Sr(111)/VN(110) (rock salt type)
functional: ML-r²SCAN+rVV10
interfacial spacing d: 2.00 angstrom

Pd(001)/LaB6(111) (calcium hexaboride type)
functional: ML-r²SCAN+rVV10
interfacial spacing d: 1.54 angstrom

Mg(0001)/YAlO3(100) (orthorhombic perovskite type)
functional: ML-r²SCAN+rVV10
interfacial spacing d: 1.86 angstrom

Cu(111)/ZnAl2O4(001) (spinel type)
functional: ML-r²SCAN+rVV10
interfacial spacing d: 2.22 angstrom

Pt3Sn(111)/ZrO2(001) (baddeleyite structure)
functional: ML-r²SCAN+rVV10
interfacial spacing d: 1.94 angstrom

Cd(0001)/TiSi2(111) (C49 structure)
functional: ML-r²SCAN+rVV10
interfacial spacing d: 2.21 angstrom

Ru(0001)/NiSi2(111) (fluorite type)
functional: ML-r²SCAN+rVV10
interfacial spacing d: 1.87 angstrom

Pd(001) on WB(112) (α-MoB structure)
functional: ML-r²SCAN+rVV10
interfacial spacing d: 1.65 angstrom